A fitted model's guesses for possibly hypothetical materials (not first-principles results)

When the (010) surface of Fr4SrMgO4 (space group I222) is calculated with ML-r2SCAN+rVV10, the ionization energy is 2.16 eV.